Estimates, from a fitted model

Columns: ML-estimated lattice thermal conductivity [W m⁻¹ K⁻¹]; ML-estimated Debye temperature [K]
Cu$_{0.26}$Ag$_{0.74}$SmTe$_2$ = 0.63, 191
Dy$_2$Mg$_2$VSO$_7$ = 4.6, 449
B$_2$SbP = 140, 611
Cu$_2$As$_2$Se = 2.7, 246
Er6MgBi2 = 2.4, 193
VGeTe$_3$ = 2.0, 193
Al2B3NdO3Sr6 = 3.1, 344
DyGaSi = 5.7, 354
TbMn$_{2.99}$Pt$_{15.24}$Al$_{3.016}$In$_{0.754}$ = 2.6, 274
SrNa$_2$As$_2$ = 1.5, 266
Mn$_3$In$_4$Ga$_2$As$_8$ = 4.0, 239
Ta0.81CoSb0.3As0.7 = 3.9, 337
TiAsOs$_2$ = 7.3, 324
K$_4$SnAs$_6$ = 0.64, 195
TbCr$_2$Al$_{20}$ = 2.5, 463
EuSi13 = 8, 472
SmNi0.78Bi0.416Sb1.664 = 1.8, 238
LuCo$_{0.13}$Ni$_{0.87}$Sb = 3.8, 311
Bi$_{1.7}$Gd$_{0.3}$Si$_3$O$_9$ = 1.4, 395
SmPdP = 4.4, 287
TlZn$_{0.06}$Cd$_{0.94}$Sb = 0.51, 128
Ba$_{0.098}$Ca$_{0.882}$Fe$_4$Sb$_{12.08}$ = 1.6, 293
P$_{0.15}$CoW$_{0.85}$Si$_{0.85}$ = 5.8, 451
NbSiSe = 12, 336
RuPtSb6 = 2.2, 237
La$_{0.3}$Ce$_{0.7}$Zn$_{0.8}$Sb$_2$ = 1.5, 225
NiAg2GeSe4 = 0.57, 177
ZrAlVRu$_3$ = 7.1, 406
Ge$_{0.99}$Ti$_{0.014}$Cr$_{0.006}$Te = 1.7, 215
Cu$_{0.009}$Ag$_{0.001}$Bi$_2$TeSe$_2$ = 0.8, 168
Ca$_{0.8}$Ba$_{2.2}$O$_4$ = 2.0, 304
orthorhombic Na$_2$CdCl$_4$ [Pnma, orthorhombic] = 1.0, 221